formula & space group & system & theory & remark & result \\
\hline
Cu$_2$MoO$_4$ & Fddd & substitutional nickel on the molybdenum site & ML-HSE06 & further charges may be stable & (0/-1) acceptor level above the valence band 0.53 eV \\
BaGa3Zn2 & P6/mmm & (20-21) surface & ML-r²SCAN+rVV10 & - & specific surface energy 0.74 J m⁻² \\
WSeS bilayer & - & - & ML-r²SCAN+rVV10 & this method failed a lab check & W$_{sep}$ 0.342 J m⁻² \\
Fd-3m ZrW2(110) on P63/mmc SrIn2P2(0001) & - & - & ML-r²SCAN+rVV10 with HSE06 band edges & this method failed a lab check & n-SBH 0.76 eV \\
MgNb$_4$ & I4/m & - & ML-r²SCAN & - & shear modulus μ 36.8 GPa \\
Zr$_4$Sc$_4$InN$_6$ & R$\bar{3}$m & - & ML-r²SCAN & - & room-temperature resistivity 42.4 μΩ cm \\
Zr$_{10}$AlCu$_4$S$_6$ & Fd$\bar{3}$m & - & ML-GGA-PBEsol & - & room-temperature resistivity 132 μΩ cm \\
Ba$_8$Lu$_4$SrMo$_3$O$_{24}$ & I4/mmm & - & ML-r²SCAN & - & electron effective mass m* 1.23 mₑ \\
K2MoZr2S6 & C2/m & - & ML-r²SCAN & - & predicted band gap 0.35 eV \\
Nb4As2Ir2Pd17 & R-3 & - & ML-r²SCAN & - & predicted band gap 0.00 eV \\
silver (Ag) & Fm$\bar{3}$m & dilute Sc dopant & ML-r²SCAN & - & heat of solution ΔH$_{sol}$ from the pure element -0.50 eV \\
dysprosium chromate (DyCrO$_4$) & R3 & - & ML-r²SCAN+U & without LO-TO splitting & ω$_{max}$(Γ) 893 cm⁻¹ \\
Cd3TaAs3O & P1 & (100) surface & ML-r²SCAN+rVV10 & - & valence band maximum below the vacuum level 5.10 eV \\
a-In$_7$Te$_{93}$ & - & - & ML-r²SCAN+rVV10 & a learned potential made the glass & E$_{form}$ 0.05 eV atom⁻¹ \\
La$_6$Tm$_2$MgPtO$_{16}$ & Fmmm & - & ML-HSE06 & - & clamped-ion dielectric permittivity ε(∞) 5.19 \\
ScZrGe$_2$ & Cmcm & interchange of one Sc atom and one Ge atom, charge: 0 & ML-r²SCAN & - & total energy change on exchanging the positions of two nearby atoms 3.32 eV \\